Estimates for ideal, clean interfaces

Compound, Theory, Remark, Work of separation per unit area [J m⁻²]
C2221 Y3TaO7(100) on Fd-3m Ca2Nb2O7(110), surrogate r²SCAN+rVV10, -, 2.47
Fm-3m ThN(100) on P4mm PbTiO3(100), surrogate r²SCAN+rVV10, this method failed a lab check: work of separation, 2.3
γ′-Cu3Al(100) on antifluorite K2Te(111), surrogate r²SCAN+rVV10, this method failed a lab check: work of separation, 0.43
tetragonal W5Si3(101) on trigonal AlPO4(10-10), surrogate r²SCAN+rVV10, this method failed a lab check: work of separation, 1
Pnma Ru4Si3(001) on Im-3m W(111), surrogate r²SCAN+rVV10, -, 5.34
bcc Mo(100) on tetragonal BaTe3(100), surrogate r²SCAN+rVV10, this method failed a lab check: work of separation, 2.92
Cmc21 MoP2(111) on P-3m1 NiTe2(0001), surrogate r²SCAN+rVV10, -, 0.93
Pnnm CuSe2(001) on P-3m1 HfS2(0001), surrogate r²SCAN+rVV10, this method failed a lab check: work of separation, 0.26
cubic CoGa(110) on orthorhombic YSi(010), surrogate r²SCAN+rVV10, -, 2.35
orthorhombic Cu3Sn(001) on orthorhombic Ni2Ge(101), surrogate r²SCAN+rVV10, -, 2.58
tetragonal CoPt(100) on TiO2(112) [I4_1/amd], surrogate r²SCAN+rVV10, this method failed a lab check: work of separation, 1.18
cubic Cu3Au(111) on tetragonal CoGa3(111), surrogate r²SCAN+rVV10, -, 2.28